- orthorhombic Cu₄Zn₃Mn₉Ca₁₆ (space group Pmm2): ML-r²SCAN least unscreened plasma energy over polarisations 1.32 eV
- tetragonal CuIr₅Si₄ (space group P4/mmm): ML-r²SCAN elastic constant (C66) 97.5 GPa
- orthorhombic CuBaCl₄ (space group Cmc2₁), lanthanum substituting for barium: ML-HSE06 (remark: further charges may be stable) transition level below conduction band (+1/0) 0.61 eV
- trigonal ZrTlLiF₆ (space group P-31c): ML-r2SCAN+SOC r2SCAN gap with the coupling 5.61 eV
- rhombohedral magnesium titanate (MgTiO₃) (space group R-3): ML-r²SCAN vibrational free energy (298 K) 58 meV/atom
- Rb2Cs3NaCl6 (space group C2/m): ML-r2SCAN+SOC r2SCAN gap with the coupling 5.49 eV
- tetragonal RbAlSn₅ (space group P4/mmm): ML-r²SCAN states at Fermi level with spin-orbit coupling 0.369 per eV per atom
- monoclinic MgYLa₃Si₃O₁₃ (space group C2/m): ML-r²SCAN vibrational free energy (50 K) 76.4 meV/atom